These calculated values have been blurred a little, so none is exact

Task: estimate the approximate HSE06 result for Ca on Al's site next to Mg on Al's site in wurtzite AlN.
Answer: binding energy for E_F pinned at the valence band's top 0.05 eV

Q: What does approximate HSE06 give for the H interstitial directly beside the H_i defect in polar orthorhombic HfO2?
A: The binding energy with the Fermi level at mid-gap is 0.22 eV.

Task: estimate the approximate HSE06 result for the H interstitial adjacent to a vacancy on the O sublattice in anatase TiO2.
Answer: binding energy when E_F lies at the host's own trapped hole's level -0.07 eV

Q: What does approximate HSE06 give for a complex of B at a C site and substitutional O on the C sublattice in 4H-SiC?
A: The +1/0 thermodynamic level (from VBM) is 2.1 eV.

Task: estimate the approximate HSE06 result for Sn at a site normally held by In immediately neighbouring a single Zn vacancy in InGaZnO4 [P2/m] (an ordered alloy) (remark: the host may rearrange around Sn_In–v_Zn(+1); Sn_In–v_Zn can rearrange into a lower defect; the host may rearrange around v_Zn(0)).
Answer: binding energy for Sn_In(+1) + v_Zn(0) → Sn_In–v_Zn(+1) 0.04 eV

Task: estimate the approximate HSE06 result for the nearest-neighbour pair of La occupying one Hf site and Si on the Hf sublattice in HfSiO4 [I41/amd].
Answer: charge-conserving binding energy for La_Hf(-1) + Si_Hf(0) → La_Hf–Si_Hf(-1) 0.49 eV

Task: estimate the approximate HSE06 result for the Si_Al-Y_Al complex in alpha-Al2O3 [R-3c].
Answer: binding energy of the neutral pair 0.1 eV

Task: estimate the approximate HSE06 result for Se on Si's site next to Te on Si's site in silicon.
Answer: thermodynamic +2/+1 level above the valence band 0.97 eV

Task: estimate the approximate HSE06 result for a Si atom occupying a Hf site beside a Si atom occupying a Hf site in HfZrO4 [Pc] (an ordered alloy) (remark: some electrons of Si_Hf–Si_Hf(-2) may be the host's own).
Answer: transition level below conduction band (0/-2) 0.89 eV